a-La0.63Ta0.37O1.87; ML-r²SCAN+rVV10 (remark: a learned potential made the glass); modulus of elasticity in tension 85 GPa
a-Ti0.69Hf0.24Al0.07O1.97; ML-r²SCAN+rVV10 (remark: a learned potential made the glass); modulus of elasticity in tension 132 GPa
amorphous Ni74Hf26; ML-r2SCAN (remark: a learned potential made the glass; the modulus is about 15% above a fully relaxed glass's); modulus of elasticity in tension 121 GPa
a-Zr0.95Al0.05Ox; ML-r²SCAN+rVV10 (remark: a learned potential made the glass); modulus of elasticity in tension 141 GPa
a-Si0.62Y0.18Nb0.13La0.07O1.94; ML-r²SCAN+rVV10 (remark: a learned potential made the glass); modulus of elasticity in tension 73 GPa
amorphous Al50In33Sn17 oxide; ML-r²SCAN+rVV10 (remark: a learned potential made the glass); modulus of elasticity in tension 131 GPa
amorphous aluminum oxynitride (AlO1.091N0.273); ML-r²SCAN+rVV10 (remark: a learned potential made the glass); modulus of elasticity in tension 179 GPa
a-Ge0.49Se0.31As0.2; ML-r²SCAN+rVV10 (remark: a learned potential made the glass); modulus of elasticity in tension 40 GPa
a-B0.52Al0.25Si0.23O1.61; ML-r²SCAN+rVV10 (remark: a learned potential made the glass); modulus of elasticity in tension 49 GPa
amorphous Zr51Hf28La21 oxide; ML-r²SCAN+rVV10 (remark: a learned potential made the glass); modulus of elasticity in tension 124 GPa
amorphous Ni55Si45; ML-r2SCAN (remark: a learned potential made the glass; the modulus is about 15% above a fully relaxed glass's); modulus of elasticity in tension 152 GPa
a-Ta0.62W0.38O2.69; ML-r²SCAN+rVV10 (remark: a learned potential made the glass); modulus of elasticity in tension 62 GPa
a-Sb0.67As0.27Si0.06; ML-r²SCAN+rVV10 (remark: a learned potential made the glass); modulus of elasticity in tension 32 GPa
a-In0.45Sn0.2Ga0.18Ba0.17O1.51; ML-r²SCAN+rVV10 (remark: a learned potential made the glass); modulus of elasticity in tension 89 GPa
amorphous Nb41P30Si16Ti13 oxide; ML-r²SCAN+rVV10 (remark: a learned potential made the glass); modulus of elasticity in tension 63 GPa
amorphous bismuth oxynitride (BiO0.863N0.425); ML-r²SCAN+rVV10 (remark: a learned potential made the glass); modulus of elasticity in tension 43 GPa
amorphous Ni62Zn38 oxide; ML-r²SCAN+rVV10 (remark: a learned potential made the glass); modulus of elasticity in tension 95 GPa
a-As0.56Y0.27Ge0.17; ML-r²SCAN+rVV10 (remark: a learned potential made the glass); modulus of elasticity in tension 57 GPa
amorphous aluminum silicon calcium oxynitride (Al0.51Si0.38Ca0.11O1.492N0.095); ML-r²SCAN+rVV10 (remark: a learned potential made the glass); modulus of elasticity in tension 105 GPa
amorphous Ta0.48Ti0.22Cu0.19Hf0.11 alloy; ML-r2SCAN (remark: a learned potential made the glass; the modulus is about 15% above a fully relaxed glass's); modulus of elasticity in tension 108 GPa
a-S0.77Sn0.23; ML-r²SCAN+rVV10 (remark: a learned potential made the glass); modulus of elasticity in tension 19 GPa
amorphous S41Ge27Ga20Sn12 oxide; ML-r²SCAN+rVV10 (remark: a learned potential made the glass); modulus of elasticity in tension 54 GPa
amorphous Y89Ni7Mg4 oxynitride with 28% N; ML-r²SCAN+rVV10 (remark: a learned potential made the glass); modulus of elasticity in tension 106 GPa
a-Te0.4As0.28Sb0.19Ge0.13; ML-r²SCAN+rVV10 (remark: a learned potential made the glass); modulus of elasticity in tension 24 GPa